Estimates, from a fitted model

For each compound: ML-estimated Debye temperature θ_D [K]; ML-estimated hardness [GPa]; ML-estimated highest phonon frequency [THz]
HoFe2As2, 268 3.9 8.40
Nb3Sb7, 325 5.1 7.62
ZrPt2Sn, 189 3.9 5.05
Zn2Sb2O7, 485 9 25.3
Lu0.9Sc0.1MnSi, 344 7.7 10.7
K2TiSiO5 [#129], 488 5.8 30.8
Cs3SbTe4, 99.2 0.75 5.82
TeIrSe, 245 4.6 7.11
YCoGa, 335 6.2 7.36
Pr2Si3Cu, 407 5.6 11.2
VSi, 651 13 14.8
Ni2CuS2, 316 2.1 11.0
BaSiCW2, 284 7.9 21.3
NdGePt2, 236 4.6 6.34
MgAuRh2, 292 2.7 7.90
BaCa2Sb2, 210 2.0 5.56